Surrogate-model predictions

Within surrogate HSE06, molybdenum substituting for indium complexed with tellurium substituting for arsenic (MoIn–TeAs) in CuAu-type In0.5Ga0.5As (ordered alloy phase) (remark: shallow levels aren't counted) is found to have a transition level above valence band (+2/+1) of 0.19 eV. Within ML-predicted HSE06, bromine substituting for oxygen complexed with manganese substituting for aluminum (BrO–MnAl) in theta-aluminium oxide [C2/m, monoclinic] is found to have a binding energy (positive if they attract) (between neutral defects) of 4.22 eV. Aluminum substituting for magnesium complexed with indium substituting for magnesium (AlMg–InMg) in magnesia was studied in surrogate HSE06 (remark: shallow levels aren't counted), where its transition level above valence band (+1/0) equals 6.17 eV. Carbon substituting for oxygen complexed with interstitial chromium (C_O–Cr_i) in monoclinic zirconium oxide [P21/c, monoclinic] was studied in surrogate HSE06 (remark: shallow levels aren't counted), where its transition level above valence band (+1/0) equals 2.8 eV.